Approximate values: calculated results with some random noise added.

Our approximate r²SCAN estimate of the highest solute-jump saddle-point energy Esp for diffusion of Ni-site Mo via Ni vacancies in orthorhombic NiSi (Pnma) is 1.59 eV.
Checked the approximate HSE06 highest solute-jump saddle-point energy Esp for diffusion of In-site Be via In vacancies in zinc-blende InP (F4̄3m, -4 charge state) (remark: The guest and the vacancy have formal charges of one sign, so they may repel, and be kept together only by the definition) and got 1.8 eV.
Approximate r²SCAN puts the highest solute-jump saddle-point energy Esp for diffusion of O-site S via O vacancies in rutile GeO₂ (P4₂/mnm, neutral) at about 2.28 eV.
Checked the approximate r²SCAN highest solute-jump saddle-point energy Esp for diffusion of Ta-site Ti via Ta vacancies in WC-type TaN (P6̄m2) and got about 3.2 eV.
Result for diffusion of Ti-site Ni via Ti vacancies in hcp Ti (P6₃/mmc), approximate r²SCAN level, highest solute-jump saddle-point energy Esp: about 1.29 eV.
For diffusion of Zn-site Sc via Zn vacancies in zinc-blende ZnS (F4̄3m, -1 charge state), the highest solute-jump saddle-point energy Esp at the approximate HSE06 level of theory is about 0.05 eV.
The table lists the approximate r²SCAN highest solute-jump saddle-point energy Esp for diffusion of Ni-site Mo via Ni vacancies in fluorite-type NiSi₂ (Fm3̄m) (remark: In r2SCAN the search met a form with two or more host atoms on other elements' sites, 2.7 eV under the path's top; The r2SCAN search in 96 sites also met a path whose top is at only about 2.5 eV) as about 2.9 eV.
Applied to diffusion of Zn-site Al via Zn vacancies in zinc-blende ZnSe (F4̄3m, -1 charge state), approximate r²SCAN gives the highest solute-jump saddle-point energy Esp as about 1.64 eV.
In this work, the highest solute-jump saddle-point energy Esp for diffusion of Al-site Ge via Al vacancies in corundum Al₂O₃ (R3̄c, -2 charge state) at the approximate HSE06 level is 1.9 eV.
